| Compound | Symmetry | Case | Functional | Remark | Result |
|---|---|---|---|---|---|
| SiGe(110)–HfAl3 interface | - | - | ML-r2SCAN with HSE06 band edges | this method failed a lab check | Ec − EF at the interface 0.57 eV |
| Y9Sc3Ti6Nb2Si12 | No. 19 | neutral v_Si center, Si-rich | ML-DFT (r2SCAN) | - | formation enthalpy 3.53 eV |